## La4Ag2InMn (R-3m, No. 166)
ML-r2SCAN meta-GGA results
shear modulus: 17.0 GPa

## Tb10CrCoBi4 (P-1, No. 2)
ML-r2SCAN meta-GGA results
shear modulus: 31.2 GPa

## Ca2IrAuC (P4/mmm, No. 123)
ML-r2SCAN meta-GGA results
shear modulus: 44.6 GPa

## HfZrAg (I4mm, No. 107)
ML-r2SCAN meta-GGA results
shear modulus: 50 GPa